YbAs2LaO8 (space group I41/amd) has an ML-estimated band gap of approximately 4.00 eV.
The ML-estimated fundamental gap of Si0.9S0.1Te2 has a value of 0.62 electron-volts.
Assume the ML-estimated bandgap of PrZr6N9 is 2.04 eV.
-- ML-estimated band gap E_g of Co0.085Fe0.085ZrSe2 is 0.02 eV
Q: What is the ML-estimated bandgap of Lu0.28Tm0.72VO4?
A: 3.77 eV.
Al0.4Ga0.6As0.28P0.72 has an ML-estimated band gap of 2.29 electron volts.
Per our discussion, Cs2Ga12S19 has an ML-estimated band gap energy of 3.79 eV.